Rough figures, taken from calculations and perturbed at random.

Approximate HSE06 with spin–orbit coupling predicts the electron barrier height shift for the Sb-doped a-Pt0.50Si0.50/Si contact (sample 2, dopant on Si site 4 in plane 2, with 4 Si neighbors) to be about -0.42 eV.
In the approximate PBE0 description of Mg at the Al position neighboring Cl at the O position in alpha-Al2O3 (remark: Cl_O–Mg_Al(-2) has rearranged away from the named sites; the host may rearrange around Cl_O–Mg_Al(-2); at or just beyond a band edge in HSE06), the E_CBM - E(0/2-) is about 0.6 eV.
Next is the Al-for-Ge substitution in the amorphous layer of the Ti0.50(Si,Ge)0.50/Si0.5Ge0.5 junction (wide sample 4, site 15, local environment: 5 Ti, 2 Ge, 2 Si), where approximate HSE06 with spin–orbit coupling puts the energy change on segregation from the bulk at -1.19 eV.
Approximate DFT-HSE06 puts the E(+/0) - E_VBM for vanadium at the Si position neighboring Cl at the C position in 4H-SiC (P63mc) at 2.50 eV.
For a system consisting of Mg in place of Ga or In at the interface of In0.25Ga0.75N on GaN(0001) (2.85×10¹⁴ per cm²), the approximate DFT-r2SCAN energy for In-site substitution in the second In0.25Ga0.75N atomic layer with respect to the main interfacial site is about 0.00 eV.
If you need the three-dimensional migration energy for interstitial La (La(i)) diffusion in cubic yttrium aluminum oxide Y3Al5O12 (Ia-3d, garnet, q=+3) (remark: r2SCAN's barrier changed by -0.34 eV from the smaller supercell to the larger, so it may not be converged in the cell's size; In r2SCAN a form with the displaced host atom further from the guest, or the host further rearranged, lies up to 0.4 eV below the lowest compact form), approximate DFT-r2SCAN gives 2.00 eV.
For interstitial Zn (Zn(i)) diffusion in cubic calcium fluoride CaF2 (Fm-3m, fluorite-type, q=+2), the three-dimensional migration energy at the approximate DFT-HSE06 level of theory is 1.83 eV.
The approximate DFT-r2SCAN value of the ΔE_seg (GaN bulk → interface) for O in place of N at the interface of In0.25Ga0.75N on GaN(0001) (2.85×10¹⁴ per cm²) is -0.46 eV.
The predicted minimum energy found with respect to the nearest pair for charge -2 and defect–defect distance 5.67 Å for Li on Zn's site next to Li on Zn's site in zinc-blende ZnSe (F-43m), using approximate DFT-r2SCAN, is about -0.2 eV.
The E_bind (energy cost of separating the pair) for neutral pair from neutral constituents obtained with approximate DFT-HSE06 for Ti on Ga's site next to interstitial H in beta-Ga2O3 (C2/m) is about 0.1 eV.
Result for a vacancy on the Mo sublattice neighboring Ta at the Mo position in 2H-MoS2 (P63/mmc), approximate DFT-HSE06 level, E_bind (energy cost of separating the pair) for neutral pair from neutral constituents: 0.72 eV.
The predicted energy of the highest-lying transition state in which the impurity atom moves for migration of the Sn(Y)–V(Y) pair in rhombohedral YOF (R-3m, rhombohedral, q=-2), using approximate DFT-r2SCAN, is about 2.0 eV.
